Machine-learned estimates follow: all values approximate what the named method would give, and none is a calculation or measurement. Some random noise has been added.

System: Ni(111) in contact with baddeleyite-type ZrO2(001) across an interface containing 7.5 atoms/nm² of oxygen (remark: this method failed a lab check: a work of adhesion's change between two substrates); functional: ML-r2SCAN+rVV10; impurity-modified work of separation: 1.3 J/m2.
Going by ML-DFT-r2SCAN, the segregation energy (energy change on moving the dopant from inside the semiconductor to its most stable interface site) for the Cr3Ga/Si(110) interface with zinc at a site normally held by Si (remark: an idealized interface) should be about -1.8 eV.
Evaluating the dopant segregation energy (positive if the dopant prefers the semiconductor interior to every interface site) for ZrGe2 (C49) on SiGe(100) with a substitutional carbon atom at the interface (remark: an idealized interface) with ML-DFT-r2SCAN gives 0.9 eV.
Modelling the Hf2Ga3/Ge(111) interface with selenium on the Ge sublattice (remark: an idealized interface) with ML-DFT-r2SCAN, one finds that the dopant segregation energy (best interface site relative to the semiconductor interior, negative if the interface is preferred) is -2.7 eV.
Using ML-DFT-r2SCAN, we find that the dopant segregation energy (positive if the dopant prefers the semiconductor interior to every interface site) for interstitial silver at the interface between a-AlO1.29N0.14 and Si(100) (remark: an idealized interface; a learned potential made the glass) is -1.4 eV.
The ML-DFT-HSE06 value of the incremental binding energy (separate cluster and interstitial minus the combined complex, all neutral) for a monovacancy with four In substituted in its first shell in diamond cubic Si (Fd-3m) after capturing the Ta_i defect is 0.9 eV.
ML-DFT-HSE06 predicts the trap binding energy (last interstitial only, all species neutral, positive if trapped) for the complex formed when tungsten at an interstitial site joins a monovacancy with three In substituted in its first shell in α-germanium to be 2.52 eV.
The ML-DFT-r2SCAN prediction for the dopant segregation energy (best interface site relative to the semiconductor interior, negative if the interface is preferred) of the beryllium-on-Ge substitution in the interfacial region of Pb (fcc)/Ge(100) (remark: an idealized interface) is -0.6 eV.
If ML-DFT-HSE06 is used for the vacancy-ruthenium pair (V$_{Si}$–Ru$_{Zr}$) in ZrSiO$_{4}$ (zirconium silicate) (I4$_{1}$/amd, No. 141), the resulting binding energy (positive if they attract) (between neutral defects) is 3.3 eV.
The ML-DFT-HSE06 result for the neutral-interstitial binding energy of interstitial platinum attached to a complex of one vacancy and three Be on adjoining lattice sites in Si-I is about 3.9 eV.
Using ML-DFT-HSE06, we find that the binding energy (neutral defects, positive = bound) for an Ag interstitial defect adjacent to substitutional Zr in Si is 1.91 eV.
We report the ML-DFT-HSE06 binding energy (> 0 is attractive) for neutral defects for a vacant O site paired with Cu-site Sn in cuprite (Cu₂O) as 1.3 eV.
[ML-DFT-r2SCAN] The relaxed separation work for the In(101)/NiSi(011) interface with 5.0 atoms of carbon per square nanometre (remark: not checked against measurements) is 1.22 J/m2.
If ML-DFT-r2SCAN is used for the Be_Si substitutional defect in the interfacial region of La/SiGe(100) (remark: an idealized interface), the resulting bulk-to-interface segregation energy is -1.24 eV.
